Estimates, from a fitted model

Columns: ML-estimated band gap [eV]; ML-estimated formation enthalpy [eV per atom]; ML-estimated melting point [K]; ML-estimated bulk modulus B [GPa]
Ga1.1Cu1.36Se1.64 | 1.56 -0.48 1222 66
K3.3Cs0.7Hf3Se14 | 1.94 -1.1 1047 22.8
LiAs3PbS6 | 1.93 -0.40 753 26.4
OSb2Sr4 | 1.34 -1.7 1687 45.8
K2BaP1.96As0.04S6 | 3.81 -1.2 1031 20.5
BaHfH6O6 | 5.40 -2.0 881 39.5
Al0.9Ga0.1As | 2.25 -0.57 1722 74
HfAg2SiSe4 | 1.59 -0.69 1200 42.8
K3TlAs2S8 | 2.18 -0.68 766 17.2
Pt6Br2O5 | 1.13 -0.35 1234 107
Bi2SeCl2O11 | 4.30 -0.57 694 40.7
N2Se2.95S0.05 [P2_1/c, monoclinic] | 2.04 0.43 432 15.1
AuAl0.97Fe0.03O2 [P6_3/mmc, hexagonal] | 2.31 -2.1 1827 201
In3TbSeS9 | 2.00 -0.8 1097 40.5
Lu2ZnS4 | 2.75 -1.9 1810 77
Er3RhS6 | 1.51 -1.9 1776 93
LaInS3 | 1.60 -1.6 1478 72
TiCaZnS4 | 1.89 -1.5 1313 52
Cs2CdBr6 | 2.81 -1.4 756 12.2
Bi1.2Sb0.8Te3 | 0.15 -0.14 860 37.8
Cu3As0.1P0.9Se4 | 1.36 -0.20 979 74
Ga0.5Ge0.5 | 0.72 -0.01 505 59
CsHg2H5 | 3.75 0.02 385 10.7
Sn0.6In0.4O2 [P4_2/mnm, tetragonal] | 3.41 -1.9 2023 195